Output of a DFT surrogate for materials that may not exist (not calculations)

With ML-r²SCAN, we obtain for SbVS in P4/nmm, tetragonal a shear modulus μ of 24.9 GPa.